LiHfPtGa (110) surface in F$\bar{4}$3m, #216 / ML-r2SCAN / ionization potential (IP): 3.53 eV
La$_{3}$MgCo$_{3}$ in I4$_{1}$32, #214 / ML-r2SCAN+rVV10 / estimated band-gap energy: 0.00 eV
La$_{6}$Rh$_{5}$ in Pnnm, #58 / ML-r2SCAN / estimated band-gap energy: 0.00 eV
Ag6SiO4(SO4) in I41/amd, P on Si's site / an ML model of the study of a defect (r2SCAN, against HSE06's band edges) (remark: further charges may be stable) / defect formation energy at mid-gap under the most favorable growth conditions: 0.42 eV
Cs$_{5}$AgSb$_{2}$Ir$_{2}$I$_{4}$Br$_{12}$ in P2$_{1}$/c, #14 / ML-r2SCAN+rVV10 / hole effective mass m$_{h}$*: 1.58 m0
CsRbPbBr$_{4}$ in I4mm, #107 / ML-HSE06 / estimated band-gap energy: 2.73 eV
Ba$_{8}$Au$_{2}$Ga (100) surface in Cm, #8 / ML-BEEF-vdW, on RPBE's structures / ΔE$_{ads}$ of H* (DFT, BEEF-vdW): -0.58 eV
scheelite-type rubidium periodate, O self-interstitial / ML-r2SCAN with HSE06 band edges (remark: further charges may be stable) / charge-state transition level (+/0) referenced to the VBM: 1.95 eV
melt-quenched amorphous silicon titanium oxynitride (Si$_{0.54}$Ti$_{0.46}$O$_{0.724}$N$_{0.85}$) / ML-r2SCAN+rVV10 (remark: a learned potential made the glass) / Young's modulus of elasticity: 151 GPa
Mg3ZnTeSe3 in P3m1, Li on Zn's site / ML-HSE06 (remark: further charges may be stable) / charge-state transition level (0/-) referenced to the VBM: 0.31 eV
amorphous SiO2/HfO2 with an oxide layer of 75% Ti and 25% Gd / ML-r2SCAN (remark: a learned potential made the glass; this method failed a lab check; the HfO2 is largely crystalline) / ΔV$_{th}$: -0.142 V
In$_{0.375}$Al$_{0.0625}$Ga$_{0.5625}$P/AlAsP (P content 75%) heterostructure on a (110) Ge substrate / ML-HSE06+SOC (remark: this method failed a lab check) / band offset CBM(AlAs$_{0.25}$P$_{0.75}$) − CBM(In$_{0.375}$Al$_{0.0625}$Ga$_{0.5625}$P): -0.35 eV